Neural-network predictions (not calculations).

[an ML model of a dielectric-dependent hybrid + spin-orbit coupling] β-In₀.₂₅Al₀.₇₅GaO₃–β-Al₁.₂₅In₀.₂₅Ga₀.₅O₃ heterointerface, coherently strained to (010)-oriented β-Al₁.₅In₀.₂₅Ga₀.₂₅O₃ (remark: this method failed a lab check): conduction band offset (β-Al₁.₂₅In₀.₂₅Ga₀.₅O₃ relative to β-Al₀.₇₅In₀.₂₅GaO₃) = 0.24 eV